Machine-learning estimates, not calculations

Within ML-predicted r²SCAN+rVV10, cubic AuZn(110) on an orthorhombic VB(010) substrate is found to have a work of separation of 3.29 J m⁻².